Task: estimate the ML-r²SCAN result for CrCu₂Se₂ (#72).
Answer: enthalpy of formation -0.29 eV per atom

Task: estimate the ML-r²SCAN result for Lu₆Si₉NiPd₂ (#164).
Answer: enthalpy of formation -0.80 eV per atom

Q: What does ML-r²SCAN give for Al₆In₈Hg (#147)?
A: The enthalpy of formation is 0.09 eV per atom.

Q: What does ML-r²SCAN give for Ni₆TcCo₂Fe₁₉ (#230)?
A: The enthalpy of formation is -0.03 eV per atom.